A fitted model's guesses for materials that may not exist (not calculations):

Rb₃Na₂PuF₉ (P3̄m1) | an ML model of an optimally tuned hybrid with spin-orbit coupling | predicted band gap 6.7 eV
ScFe₂AlO₆ (C2/c) | ML-HSE | predicted band gap 3.9 eV